Rough figures, taken from calculations and perturbed at random

formula & symmetry & system & functional & remark & result \\
\hline
alpha-Al2O3 & R-3c & nearest-neighbour configuration of F at a site normally held by O and the Zn-on-Al substitution & approximate HSE06 & - & binding energy (positive if they attract) (Fermi level at the valence band's top) -0.48 eV \\
monoclinic HfO2 & - & Sr_Hf-H_i complex & approximate HSE06 & the host may rearrange around Sr_Hf–H_i(+2); a lower state of Sr_Hf–H_i(+2) may be missing; the host may rearrange around Sr_Hf(+1) & reaction energy gain for Sr_Hf(+1) + H_i(+1) → Sr_Hf–H_i(+2) -0.3 eV \\